Please note that all values here are machine-learned estimates of the indicated method's results, not actual calculations or measurements. Some random noise has been added.

The predicted cumulative binding energy for a vacant site bordered by one Al and one Se in substitutional positions in germanium (remark: all defects neutral), using ML-HSE06, is 3.1 eV.
The binding energy (energy released when two neutral defects form a neutral pair) obtained with ML-HSE06 for Ta on the Si sublattice as a nearest neighbour of Mn at a site normally held by Si in SiGe, ordered as zinc blende (the real alloy is random) is 1.5 eV.
For a system consisting of the nearest-neighbour configuration of one Li atom adsorbed on the sheet and Ti occupying one Mo site in monolayer MoS2 (remark: all defects neutral), the ML-HSE06 binding energy is 1.9 eV.
For an interstitial Fe atom at the interface of Si(001) with an overlayer of RhGa (relaxed from COD 1540930) (remark: an idealized interface), ML-r2SCAN gives the segregation energy as -2.4 eV.
The entry for La on Si(001) with a single Bi atom replacing Si at the interface (remark: an idealized interface) records the ML-r2SCAN best-site segregation energy as -2.22 eV.
Note on a single La vacancy in hexagonal La2O3 after capturing the Cr_i defect: binding energy (neutral pair relative to its separate neutral parts, positive if bound) with ML-HSE06 is 6.9 eV.
According to ML-HSE06, the binding energy (neutral pair relative to its separate neutral parts, positive if bound) for interstitial Ni in the first coordination shell of Si occupying one O site in α-Al2O3 equals 4.70 eV.
The ML-r2SCAN value of the segregation energy (dopant energy at the best interface site minus that inside the semiconductor) for Bi on the Si sublattice at the ZrC (rock salt)/SiGe(001) interface (remark: an idealized interface) is about -1.3 eV.
System: the Cu(111)/Sr-ended SrMoO3(001) (cubic perovskite structure) stack with 1.1e15 S atoms per square centimetre between the layers (remark: not checked against measurements); functional: ML-r2SCAN; interfacial work of separation: 1.39 J/m².
In ML-r2SCAN, the segregation energy (minimum dopant energy over interface sites minus its energy within the semiconductor) associated with Ga occupying one Si site at an interface site in the amorphous Ga2O3/Si(001) stack (remark: an idealized interface; a learned potential made the glass) is 0.11 eV.
With ML-r2SCAN, the segregation energy (negative when the best interface site is more stable than a site inside the semiconductor) for one Mn atom in an interstitial position at the interface that Ge(001) forms with Pt3Si (cementite type) (remark: an idealized interface) is -2.9 eV.
Turning to Au(001)/B-ended aluminium diboride-type NbB2(0001) with an amount of B equivalent to 2/3 ML between film and substrate (remark: this method has passed no lab check, and failed one on pairs that react), the ML-r2SCAN+rVV10 relaxed work of separation (impurity left on the energetically preferred surface) amounts to about 2.2 J/m2.
Using ML-HSE06, we find that the binding energy (energy released when two neutral defects form a neutral pair) for ZrSiO4 (I41/amd) containing Ni at an interstitial site and the O interstitial as nearest neighbours is 3.4 eV.
